Neural-network predictions (not simulated directly)

Q: What does ML-r²SCAN+U+rVV10 and HSE06 give for tetragonal manganese iron sulfide MnFeS2 [#115]?
A: The high-frequency dielectric constant ε∞ is 6.4.

Task: estimate the ML model of a learned potential result for glassy silicon yttrium aluminum oxide (Y/(Si+Y+Al) = 0.32, Al/(Si+Y+Al) = 0.22).
Answer: ρ 3.4 g/cm3